Surrogate-model predictions for materials that may not exist (not simulated directly).

With ML-HSE06, we obtain for C$_{14}$H$_{26}$I$_8$Cu$_2$N$_4$O$_2$ [P$\bar{1}$] an estimated E$_g$^dir of 2.2 eV.
Calculations on K$_2$CO$_3$ [P2$_1$] with ML-HSE06 yield an estimated E$_g$^dir of 5.7 eV.
Calculations on Ho3SbTeSe3S4 [Cm] with ML-vdW-DF-cx (remark: 4f levels left out) yield an estimated E$_g$^dir of 0.7 eV.
With ML-r2SCAN+U, we obtain for the strontium manganese plutonium oxide SrMnPuO$_6$ [R$\bar{3}$c] an estimated E$_g$^dir of 1.5 eV.
Calculations on Sn$_2$Be$_4$Ca$_3$Se$_3$S$_3$Cl$_{10}$ [Pm] with ML-HSE06 yield an estimated E$_g$^dir of 2.5 eV.
Calculations on ZrSi3Pb8O24 [P1] with ML-r2SCAN yield an estimated E$_g$^dir of 0.9 eV.
With ML-HSE06, we obtain for the silver uranium iodide AgUI$_4$ [C2/m] an estimated E$_g$^dir of 1.8 eV.
Calculations on RaIF [P4/nmm] with ML-HSE06 yield an estimated E$_g$^dir of 5.2 eV.
With ML-r2SCAN+rVV10, we obtain for NbRb$_2$SeCl$_5$ [I4mm] an estimated E$_g$^dir of 1.8 eV.
With ML-HSEsol, we obtain for the lithium manganese uranium selenide Li$_2$MnUSe$_4$ [Aea2] an estimated E$_g$^dir of 1.6 eV.
With ML-HSE06, we obtain for the calcium scandium tantalum oxide Ca$_2$ScTaO$_6$ [Fm$\bar{3}$m] an estimated E$_g$^dir of 4.8 eV.
Calculations on K$_2$CoN$_4$H$_8$ [P2$_1$/c] with ML-HSE06 yield an estimated E$_g$^dir of 3.3 eV.
Calculations on the copper technetium fluoride Cu$_2$TcF$_8$ [Cm] with ML-HSE06 yield an estimated E$_g$^dir of 3.3 eV.
Calculations on Li$_5$Ca$_9$Y$_7$O$_{21}$F$_2$ [P1] with ML-HSE06 yield an estimated E$_g$^dir of 5.6 eV.
With ML-r2SCAN+rVV10, we obtain for ordered Al$_2$Te$_{0.125}$Se$_{0.875}$S$_2$ [R3m] an estimated E$_g$^dir of 2.0 eV.
With ML-HSE06, we obtain for Mg$_2$Tl$_2$Se$_2$S [I4/mmm] an estimated E$_g$^dir of 1.7 eV.